Estimates from a network trained on simulations (not calculations):

[ML-r2SCAN+rVV10 with HSE06 band edges] potassium fluoride (100) [Fm-3m]/copper zinc germanium selenide (001) [I-42m] heterostructure: ΔEv (KF relative to Cu2ZnGeSe4) = -4.24 eV
[ML-r2SCAN+rVV10 with HSE06 band edges] cesium chloride (110) [Pm-3m]/phosphorus pentoxide (100) [Pnma] heterostructure: ΔEv (CsCl relative to P2O5) = 4.44 eV
[ML-r2SCAN+rVV10 with HSE06 band edges] lead telluride (111) [Fm-3m]/beryllium sulfide (110) [F-43m] heterostructure: ΔEv (PbTe relative to BeS) = 2.74 eV
[ML-r2SCAN+rVV10 with HSE06 band edges] indium monoselenide (0001) [P-6m2]/Zn3Mo2O9(001) [P2_1/m] heterostructure: ΔEv (InSe relative to Zn3Mo2O9) = 1.39 eV
[ML-r2SCAN+rVV10 with HSE06 band edges] Cu2HgSiTe4(001) [I-42m]/potassium tantalate (110) [Pm-3m] heterostructure: ΔEv (Cu2HgSiTe4 relative to KTaO3) = 3.16 eV
[ML-r2SCAN+rVV10 with HSE06 band edges] PbTi3O7(001) [P2_1/m]/strontium titanate (100) [Pm-3m] heterostructure, fit 4: ΔEv (PbTi3O7 relative to SrTiO3) = 0.66 eV
[ML-r2SCAN+rVV10 with HSE06 band edges] indium tantalate (010) [P2/c]/barium tungstate (001) [I4_1/a] heterostructure: ΔEv (InTaO4 relative to BaWO4) = 0.58 eV
[ML-r2SCAN+rVV10 with HSE06 band edges] strontium fluoride (111) [Fm-3m]/gallium nitride (111)A [F-43m] heterostructure: ΔEv (SrF2 relative to GaN) = -4.16 eV